Predictions of a model fitted to DFT for possibly hypothetical materials (not first-principles results)

amorphous Nb0.9Zr0.1O2.45 on InSb; ML-r2SCAN with hybrid band edges (remark: a learned potential made the glass; this method failed a lab check); electron tunneling barrier 1.78 eV
Si/a-Be0.7La0.3O1.15 interface; ML-r2SCAN with hybrid band edges (remark: a learned potential made the glass; this method failed a lab check); electron tunneling barrier 2.26 eV